ML-r2SCAN with hybrid band edges gives a film of HoTaO4 on InGaAs2 (remark: a learned potential made the glass; this method failed a lab check; 4f levels left out) a ΔEc (insulator minus the semiconductor) of 2.52 eV.

ML-r²SCAN gives monoclinic Rb2Ag2Hg3GeF14 (space group Cm) an electron effective mass of 0.60 m_e.

ML-r²SCAN gives tetragonal SrRuPdGe2 (space group I-4m2) a modulus of elasticity in shear of 56 GPa.

ML-r2SCAN+rVV10 with HSE06 band edges predicts that the cubic Na2Se(111)/orthorhombic FeSe2(010) heterojunction has a barrier height for holes going from the film to the substrate of -0.20 eV.

ML-DD-RSH-CAM gives an oxygen-on-fluorine antisite (O_F) in monoclinic AgSeO3F (space group P21) (remark: further charges may be stable) a charge-state transition level (−/0) referenced to the VBM of 2.61 eV.

ML-r2SCAN with HSE06's shift gives melt-quenched amorphous 30.7Y2O3·32.7SiO2·26.1TiO2·10.5HfO2 (remark: a learned potential made the glass; this method failed a lab check) an estimated optical gap E_opt from Tauc extrapolation of 4.57 eV.

ML-r2SCAN+rVV10 predicts that triclinic C30H30ClNO6S (space group P1) has an effective hole mass of 16.4 m_e.

ML-r²SCAN predicts that CaY2Al9Zn18Ag4 (space group P4/mmm) has a bulk elastic modulus of 88 GPa.

ML-r²SCAN gives monoclinic BaSrBiTaO6 (space group Pc) a ΔHf of -2.78 eV/atom.

ML-r²SCAN predicts that a (0 1 0)-oriented orthorhombic Sc3AcO surface (space group Cmcm) has a WF of 3.05 eV.

ML-r²SCAN gives VNi3Zn2 (space group P4/mmm) an intrinsic resistivity at 300 K of 13.5 μΩ cm.

ML-r²SCAN predicts that orthorhombic V4SnGa9 (space group Cmmm) has an estimated VBM–CBM gap of 0.00 eV.